Machine-learning estimates, not calculations

Within ML-r2SCAN, interstitial Mo (Moᵢ) diffusion in tetragonal zirconia (+6 charge state) is found to have a migration barrier of 3.16 eV.
As migration by the interstitial mechanism in SnO2 (P42/mnm) (rutile, charge +1) was studied in ML-estimated HSE06, where its migration barrier equals 0.8 eV.